Estimated by a model fitted to DFT

{"compound": "elemental silicon", "system": "tellurium-silver pair (Te_Si–Ag_Si)", "method": "ML-estimated DFT-HSE06", "E_b for E_F = E_v + E_g/2 (isolated defects minus complex) [eV]": 1.68}